Output of a DFT surrogate for known or invented materials (not simulated directly).

ML-r²SCAN predicts that La3Th6B22C6 (Pm-3m) has an Im ε_inter at ħω = 3 eV of 10.